At the ML-r2SCAN+U level, MnAuAlO₄(001) surface (P2/c, #13) (from the bulk band edges) shows an ionization energy of 5.89 eV.

According to ML-r2SCAN, Ca2GeAs4S8O34 (P21/c) has an estimated band gap of 4.70 eV.

According to ML-r2SCAN, SrGa₄O₇(311̄) surface (C2/c, #15) (from the bulk band edges) has an ionization energy of 7.11 eV.

At the ML-HSE06 + SOC level, an InGaAs (In content 6.25%)/InGaP (In content 50%) heterostructure on GaSb(001) (remark: this method failed a lab check) shows an electron barrier from the first layer into the second of 0.37 eV.

At the ML-r2SCAN+U level, Mn₃V₃Br₅O₂F₅ (I4̄c2, #120) shows an electron effective mass of 9.2 electron masses.

According to ML-r2SCAN, K₂RbAsO₄ (Imm2, #44) has an electron effective mass of 0.49 electron masses.

According to ML-PBEsol, BaVSn₃ (Pm3̄m, #221) has a phonon-limited resistivity at 300 K of 88 μΩ cm.

At the ML-r2SCAN+rVV10 level, C6H9Y3O5 (P-1) shows a formation energy of -1.28 eV per atom.

At the ML-r2SCAN with HSE06's shift level, amorphous Si51Zr49 oxynitride with 50% N (remark: a learned potential made the glass; this method failed a lab check) shows an estimated Tauc gap of 3.54 eV.

At the ML-r2SCAN level, amorphous B43S40P17 oxide (remark: a learned potential made the glass) shows a static dielectric constant of 4.74.

At the ML-PBE0 level, ordered Ba₀.₇₅Ca₀.₂₅Bi₂F₈ (P1, #1) (remark: without LO-TO splitting) shows a highest zone-center phonon of 486 cm⁻¹.

At the ML-HSE06 level, BeSe(110) surface (F4̄3m, #216) (from the bulk band edges) shows an ionization energy of 6.47 eV.

According to ML-r2SCAN+rVV10, bilayer Ta2HfSe7 (remark: this method failed a lab check) has a work of separation of 0.318 J/m².

At the ML-HSE06 + SOC level, an In₀.₂₅Al₀.₁₂₅Ga₀.₆₂₅As/In₀.₄₃₇₅Al₀.₄₃₇₅Ga₀.₁₂₅As₀.₃₁₂₅P₀.₆₈₇₅ heterostructure on InP(001) (remark: this method failed a lab check) shows an electron barrier from the first layer into the second of 0.50 eV.

At the ML-r2SCAN+rVV10 level, melt-quenched amorphous La₂O₃–TiO₂–HfO₂ (29.9 mol% La₂O₃, 41.6 mol% TiO₂, 28.6 mol% HfO₂) (remark: a learned potential made the glass) shows a density of 6.28 g/cm³.

According to ML-r2SCAN, In4Ga2Ge3O15 (Imm2) (remark: without LO-TO splitting) has a highest zone-center phonon of 835 cm⁻¹.

At the ML-HSE06 level, Sr₅Te₄Pd₂O₁₆(101̄) surface (C2/m, #12) (from the bulk band edges) shows an ionization energy of 5.16 eV.

At the ML-r2SCAN level, calcium in copper at 700 K shows a free energy of segregation to grain boundaries of -1.35 eV.

According to ML-G0W0 with spin-orbit coupling, Zn₃Sb₂O₈ (P2₁/c, #14) has an estimated band gap of 3.60 eV.

At the ML-r2SCAN level, largely disordered AgRh deposited on ZrO₂ (remark: a learned potential made the glass; this method failed a lab check) shows an effective work function of 4.46 eV.

According to ML-r2SCAN+rVV10, melt-quenched amorphous B₂O₃–P₂O₅–ZrO₂ (47.7 mol% B₂O₃, 32.4 mol% P₂O₅, 19.8 mol% ZrO₂) (remark: a learned potential made the glass) has a density of 2.55 g/cm³.

At the ML-r2SCAN level, In₃Pt₃Zn (Cmcm, #63) shows a shear modulus of 41.4 GPa.

According to ML-r2SCAN, MgNi₃Ge₅Pt₆ (Cmcm, #63) has a bulk modulus of 174 GPa.

According to ML-HSE06, the (100) surface of Tb2SnSe4 (P2/m) (from the bulk band edges) (remark: 4f levels left out) has an ionization energy of 4.80 eV.